1. Ti2Mn5Ir3O15 [P1, triclinic], (101) face: ML-r2SCAN+U+rVV10 γ_surf 1.55 J/m^2
2. TiNbF6 [I4/mmm, tetragonal]: ML-r2SCAN+U effective hole mass 4.6 m_0
3. amorphous ZnMgHfInOx (Zn:Mg:Hf:In = 50:28:18:4): ML-r2SCAN+rVV10 (remark: a learned potential made the glass) elastic modulus (E) 110 GPa
4. CuP2O6 (copper(II) metaphosphate) [P-1, triclinic]: ML-DFT-HSE06 enthalpy of formation -1.94 eV atom⁻¹
5. amorphous La85Mg13As2 oxide: ML-DFT-r2SCAN (remark: a learned potential made the glass) formation energy -3.25 eV atom⁻¹
6. Ba2HgCdSe4 [I-42m, tetragonal]: ML-r2SCAN+rVV10 conduction-band effective mass 0.243 m_0
7. H-terminated diamond (001) with a VP overlayer: ML-r2SCAN with HSE06 band edges (remark: this method failed a lab check) n-type Schottky barrier height 4.91 eV
8. CaBe2SeTe2 [I41/a, tetragonal], (001) face: ML-r2SCAN+rVV10 γ_surf 0.48 J/m^2
9. BiCu2SbSe2S2 [P21]: ML-r2SCAN, over all directions conduction-band effective mass 0.44 m_0
10. a-Al2O3/ReAu interface: ML-DFT-r2SCAN (remark: a learned potential made the glass) work per unit area to separate the interface without relaxation 0.56 J/m^2
11. VRh2O5 [Pnma, orthorhombic], neutral vacant vanadium site, V-rich regime: ML-r2SCAN+U formation energy 6.47 eV
12. Zr2AsN [P63/mmc], neutral As vacancy, As-rich: ML-DFT-PBEsol formation energy 3.36 eV
13. Sr2HoRa2GaO7 [Ima2, orthorhombic]: ML-DFT-r2SCAN compression modulus 93 GPa
14. Sr4Gd2S7 [P21/c]: ML-DFT-HSE06 predicted E_gap 3.02 eV
15. SrDy2Al2O7 [I4/mmm, tetragonal], (102) face: ML-DFT-r2SCAN (remark: 4f levels left out) ionization potential (IP) 5.21 eV
16. BaCuO2 [Cmmm]: ML-PBEsol+U static dielectric constant κ 17.6
17. HfSnO4 [C2/m, monoclinic], (10-1) face: ML-DFT-r2SCAN ionization potential (IP) 7.18 eV
18. Sb2AsS2 [P21]: ML-r2SCAN and r2SCAN+rVV10 electronic dielectric constant 12.0
19. SrCuScO3 [Cmcm, orthorhombic]: ML-DFT-r2SCAN static dielectric constant κ 16.2
20. amorphous As52Mg48 oxynitride with 39% N: an ML model of a learned potential density 3.71 g/cm3
21. Sr0.5Pb0.5SnO3/CaHfO3 on Ba0.5Sr0.5Zr0.25Ti0.75O3(001): an ML model of a dielectric-dependent hybrid+SOC (remark: this method failed a lab check) valence band step from CaHfO3 to Sr0.5Pb0.5SnO3 0.87 eV
22. La2Gd2Cu2TiO10 [P21/c, monoclinic]: ML-r2SCAN+U G 69 GPa
23. a-B0.7Ta0.3O1.8/SiGe3 insulator-semiconductor interface: ML-r2SCAN with hybrid band edges (remark: a learned potential made the glass; this method failed a lab check) conduction band discontinuity (B0.7Ta0.3O1.8 relative to SiGe3) 1.92 eV
24. Na4MoO2N2 [P-1, triclinic]: ML-DFT-r2SCAN enthalpy of formation -1.25 eV atom⁻¹
25. a-Zr0.8Sc0.2O1.9/GaN insulator-semiconductor interface: ML-r2SCAN with hybrid band edges (remark: a learned potential made the glass; this method failed a lab check) conduction band discontinuity (Zr0.8Sc0.2O1.9 relative to GaN) 1.39 eV
26. Ni7Zn2Ga3 [Fmmm, orthorhombic], (110) face: ML-DFT-r2SCAN E_vac − EF 4.81 eV
27. CuC6N2H4SBr [Ima2, orthorhombic]: ML-r2SCAN+rVV10 (remark: without LO-TO splitting) highest-frequency Γ mode without LO–TO splitting 3238 1/cm
28. GaP3O9 (gallium metaphosphate) [P312, trigonal]: ML-DFT-r2SCAN static dielectric constant κ 5.60
29. amorphous Ge–Si–As–Te (13 at.% Ge, 22 at.% Si, 34 at.% As and 31 at.% Te): ML-r2SCAN+D3 (remark: a learned potential made the glass) formation energy 0.06 eV atom⁻¹
30. amorphous scandium indium oxide (Sc0.63In0.37O1.5): ML-DFT-r2SCAN (remark: a learned potential made the glass) static relative permittivity 18.8
31. Cs3MgP [P4/nmm, tetragonal]: ML-DFT-r2SCAN G 4.00 GPa
32. Ba6N3IBr2 [Pm]: ML-r2SCAN+rVV10 conduction-band effective mass 0.66 m_0